Surrogate-model predictions

crystal, functional, work of separation [J/m²]
hexagonal C(0001) covered by orthorhombic TiSi(001), surrogate r2SCAN+rVV10, 0.5
rhombohedral NaHoS2(0001) covered by tetragonal AgAlSe2(101), surrogate r2SCAN+rVV10, 0.5